Machine-learning estimates, not calculations

Calculations on Ta on Hf's site next to interstitial Fe in monoclinic HfO2 [P21/c] with surrogate HSE06 yield a binding energy (positive if they attract) (Ta_Hf(-1) + Fe_i(-1) → Ta_Hf–Fe_i(-2)) of 0.39 eV.